Neural-network predictions for real and hypothetical materials:

[ML-r2SCAN+rVV10 with HSE06 band edges] I4/mmm CaO2(001) on F-43m ZnSe(110): valence offset (film less substrate) = -0.60 eV
[ML-r²SCAN] triclinic Zn₂Te₂O₇ (P1): hole mass = 3.9 m_e
[ML-r2SCAN+rVV10] tetragonal Cu-Mg compound Cu₄Mg₅ (P4/mmm), (001)-oriented surface: surface energy = 1.08 J/m²
[ML-r2SCAN+rVV10 with HSE06 band edges] Bi₂O₂Se(112) (I4/mmm)/GdTaO₄(010) (P2/c) heterointerface (remark: 4f levels left out): valence offset (film less substrate) = 3.19 eV
[ML-r²SCAN] MnCo on amorphous HfO2 (remark: a learned potential made the glass): unrelaxed work of separation = 2.42 J/m²
[ML-r²SCAN] Be impurity in Pd at T = 750 K: free energy of segregation to grain boundaries = -0.52 eV
[ML-r²SCAN] NdCrGe3 (P63/mmc), (11-22) surface: work function = 4.06 eV
[ML-r2SCAN+rVV10] K(110) bonded to NbC(110) (rock salt type) (remark: this method failed a lab check): work of separation = 1.32 J/m²
[ML-HSE06] trigonal CsTlH₂F₄ (P3₁12), substitutional lead on the thallium site (remark: further charges may be stable): transition level above valence band (+1/0) = 4.48 eV
[ML-HSE06] amorphous Si₁₄.₆Ta₁₁.₇La₆.₂O₆₇.₆ (remark: a learned potential made the glass): predicted gap with tail states = 5.19 eV
[ML-r²SCAN] triclinic B₂Po₂O₇ (P1): electronic permittivity by r2SCAN = 4.49
[ML-r²SCAN] orthorhombic CaMgSiO₄ (Pnma), (011)-oriented surface: ionization potential = 4.90 eV
[ML-HSE06] K2Ca2USe6 (C2/m), U vacancy (remark: further charges may be stable): transition level above valence band (+1/0) = 0.83 eV
[ML-r2SCAN+U] rhombohedral cesium potassium cerium fluoride (CsK₂CeF₆) (R3): mean electron effective mass = 0.82 electron masses
[ML-HSE06] FrCs2Ce3P6O21 (P-1): electronic permittivity = 2.68
[ML-r²SCAN] orthorhombic Fe₇Si₂P₅ (Pbcn): formation energy = -0.34 eV per atom
[ML-r2SCAN+rVV10 with HSE06 band edges] tetragonal cadmium aluminum telluride (CdAl₂Te₄) (I4̄), substitutional gadolinium on the cadmium site, under the most favorable growth conditions for the defect (remark: further charges may be stable): formation energy with Fermi level in mid gap = 1.27 eV
[ML-r²SCAN] monoclinic yttrium zirconium carbide (YZr₄C₄) (C2/m): resistivity at 300 K = 28.8 μΩ cm
[ML-r²SCAN] tetragonal calcium silver indium silicide (Ca₂Ag₃In₄Si) (I4/mmm): predicted band gap = 0.00 eV
[ML-r²SCAN] Hf impurity in Co at T = 700 K: free energy of segregation to grain boundaries = -0.76 eV
[ML-HSE06 + spin-orbit coupling] In0.125Ga0.875N/Mg0.0625Zn0.9375O on ZnO(0001) (remark: this method failed a lab check): hole barrier from the first layer into the second = 0.10 eV
[ML-r2SCAN+rVV10 with HSE06 band edges] Tb(101̄0) (P6₃/mmc)/BeS(110) (F4̄3m) stack (remark: this method failed a lab check; 4f levels left out): electron barrier = 1.06 eV
[ML-r2SCAN+rVV10 with HSE06 band edges] Fm-3m GeTe(111) on Pnnm OsAs2(001): valence offset (film less substrate) = 0.50 eV
[ML-r2SCAN+U] triclinic Ti₃V₃MoPO₁₆ (P1̄), (010)-oriented surface, from the bulk band edges: ionization potential = 5.97 eV